Estimates, from a fitted model

Columns: ML-estimated modulus of compression [GPa]; ML-estimated formation enthalpy [eV atom⁻¹]; ML-estimated thermal expansion coefficient [10⁻⁶/K]; ML-estimated melting temperature T_m [kelvins]; ML-estimated Debye temperature θ_D [kelvin]
Zr2.86N3.5O0.5: 220 -2.02 8.0 2647 570
In0.8Bi1.2Te1.75Se1.19: 37.7 -0.34 15.5 905 160
FeAuTeS2: 48.9 -0.26 11.4 978 210
NiOsO3: 213 -1.13 7.3 1557 430
ZrZnF6: 13.5 -3.53 21.5 1024 310
Pd0.98Rh0.02H: 159 -0.09 14.8 1055 310
Rb2Ga2Sb3 (P21/c): 24.4 -0.42 21.9 899 180
AlSiMo: 175 -0.44 8.8 1955 590